Estimates from a network trained on simulations for possibly hypothetical materials:

With ML-DFT-r2SCAN, we obtain for amorphous Al51Zn21La16Si12 oxide (remark: a learned potential made the glass) a static dielectric constant of 11.4. Calculations on amorphous HfO$_{2}$–ZrO$_{2}$–SiO$_{2}$ (61 mol% HfO$_{2}$, 25 mol% ZrO$_{2}$, 14 mol% SiO$_{2}$) with ML-r²SCAN+rVV10 (remark: a learned potential made the glass) yield a Young's modulus of 134 GPa. Calculations on cotunnite-type europium difluoride (temperature: 300 K) with ML-DFT-r2SCAN yield an isotopically pure lattice thermal conductivity of 1.97 W/(m K). With ML-r²SCAN+rVV10, we obtain for Ca$_{5}$In$_{2}$Sb$_{6}$ [Pbam, #55] a mean lattice thermal conductivity with one isotope of each element at 300 K by the Boltzmann equation in r2SCAN of 1.36 W/(m K).